Estimates, from a fitted model

For each compound: ML-estimated elastic stiffness constant C11 [gigapascals]; ML-estimated room-temperature thermal conductivity [W/(m K)]; ML-estimated modulus of compression [GPa]
Cs3VH12O10 (R3) = 30.5, 0.87, 18.4
Zn2Cd = 137, 95, 56
Mo0.29Ru0.71 = 484, 29.6, 297
Zr8.95Hf0.05S2 = 170, 2.22, 116
Lu6FeCuWO13 = 239, 2.19, 161
cubic FeIn2O4 (Fd-3m, cubic) = 207, 7.5, 164
Be2Rb3Cs4Cl8I3 = 24.1, 0.412, 13.2
Cr2NaRb3O8 = 56, 1.47, 30.7
cubic perovskite CuF3Rb = 83, 2.34, 54
Eu1.83Yb0.17O3 = 208, 3.59, 137
ZrCdCl6 = 28.4, 1.15, 13.7
Co0.16Cu0.84Pt3 = 304, 40.9, 251
cubic Cu2O4Ru (Fd-3m, cubic) = 253, 4.68, 177
cubic In2AlAs3 (F-43m, cubic) = 95, 6.9, 65
Sc0.8Co6.32Mo0.704W0.176 = 258, 16.6, 190
Al2Li3K6F15 = 76, 1.88, 43.4
CdCeCs3Na6F14 = 60, 0.92, 34.3
MnSi2 = 332, 10.3, 152
Rb2AgSbCl6 = 40.3, 0.460, 24.8
Nb0.99Ti0.01 = 243, 42.3, 172
Al2FeC0.01Ru0.99 = 253, 31.2, 178
NiFeMn = 150, 48.4, 125
Cu0.98Au0.02 = 171, 335, 142
MnF4 = 54, 2.69, 19.3
Ca2SiCl8 = 34.0, 0.98, 18.3
Fe0.89Ni0.11 (Fm-3m) = 188, 56, 145
Li3As0.7Sb0.3 = 74, 3.04, 30.2
CdNaF3 = 116, 2.27, 57
Rh0.2Cr0.8Ge = 214, 2.64, 134
Cr2ZrSi2O12 = 107, 3.71, 37.1
cubic AuRh (Fm-3m, cubic) = 253, 59, 206
PbO0.92C0.08 = 68, 1.55, 28.3